Machine-learning estimates, not calculations

hexagonal La2O3 (P-3m1), C on La's site next to interstitial Li; ML-predicted hybrid DFT (HSE06); binding energy Eb for EF at midgap (positive means attraction) 0.65 eV
β-Ga2O3 (C2/m), N on O's site next to P on O's site; estimated hybrid DFT (HSE06) (remark: shallow levels aren't counted); trap level Et − Ev (6+/4+) 0.59 eV
zinc-blende GaP, pair made of a Ta-for-Ga substitution and an interstitial Fe atom; surrogate hybrid DFT (HSE06) (remark: shallow levels aren't counted); trap level Et − Ev (0/-) 2.12 eV
zinc-blende GaAs, pair made of a Zr-for-Ga substitution and an interstitial Ni atom; estimated hybrid DFT (HSE06); binding energy Eb for neutral defects (positive means attraction) 0.14 eV